formula  space group  functional  predicted band gap [eV]
Ti2Ir5Ga  P4/mmm  ML-r²SCAN  0.00